Every entry in this file is a machine-learned estimate of what the listed functional would return, not a calculated or measured result. Some random noise has been added.

In this work, the pair binding energy (positive = bound) for neutral pair from neutral constituents for a substitutional arsenic dopant paired with a substitutional platinum dopant in Si at the ML-predicted HSE06 hybrid DFT level is 1.42 eV.
When an interstitial Fe atom at the boundary between Si(110) and a film of SrSi (remark: an idealized interface) is treated with ML-predicted r2SCAN meta-GGA, the interface segregation energy is -2.10 eV.
For the work of separation (relaxed separated slabs minus the joined interface, per unit area, with the impurity on its preferred side) of a film of Ni(111) on RuO₂(110) (rutile structure) with S at 12.8 atoms per nm² at the interface (remark: this method has passed no lab check, and failed one on pairs that react), ML-predicted r2SCAN+rVV10 yields about 0.4 J/m^2.
For reference, the ML-predicted HSE06 hybrid DFT binding energy (> 0 is attractive) for neutral defects for a pair made of a Mn interstitial and a lattice vacancy in diamond cubic silicon is 3.4 eV.
If you need the interfacial dopant segregation energy for the C-on-Si substitution at the Si(100) face beneath a layer of amorphous Si₀.₉Ge₀.₁O₂ (remark: an idealized interface; a learned potential made the glass), ML-predicted r2SCAN meta-GGA gives about -1.2 eV.
The ML-predicted r2SCAN meta-GGA result for the interface segregation energy of the Na interstitial sitting between the Rh₂Ge (Co2Si type) film and the Si(100) surface (remark: an idealized interface) is -1.9 eV.
The ML-predicted HSE06 hybrid DFT result for the binding energy (positive if they attract) (between neutral defects) of the complex formed by hydrogen in an interstitial position and a ruthenium substitutional on germanium in zinc-blende SiGe (F4̄3m, ordered mixed crystal) is about 1.83 eV.
ML-predicted HSE06 hybrid DFT | the Au_i–Sb_Si center in silicon (Si) | binding energy for neutral pair from neutral constituents (isolated defects minus complex) | 0.7 eV
The ML-predicted HSE06 hybrid DFT overall binding energy for a dopant-vacancy complex of composition Ga2Sb2V in α-Ge (remark: all defects neutral) is 4.3 eV.
Result for interstitial Ni at the interface of Au (fcc) on Si(111) (remark: an idealized interface), ML-predicted r2SCAN meta-GGA level, segregation energy per atom (most stable interface position minus a position inside the semiconductor): -1.2 eV.
Evaluating the interface segregation energy (referenced to the dopant inside the semiconductor, negative if the best interface site attracts it) for an extra N atom between lattice sites at an interface site in the amorphous Sc₀.₉Al₀.₁O₁.₅/Si(100) stack (remark: an idealized interface; a learned potential made the glass) with ML-predicted r2SCAN meta-GGA gives about -2.6 eV.
ML-predicted HSE06 hybrid DFT interstitial trapping energy for the complex formed when the Cr_i defect joins a vacancy whose nearest neighbours include one Bi in diamond cubic Si (Fd-3m) (remark: all defects neutral): 2.25 eV.
With exchange and correlation described by ML-predicted HSE06 hybrid DFT, the E_bind (isolated defects minus complex) for neutral defects for a nearest-neighbor Nb(Ge)–Cuᵢ pair in zinc-blende Si₀.₅Ge₀.₅ (an ordered alloy) is about 1.40 eV.
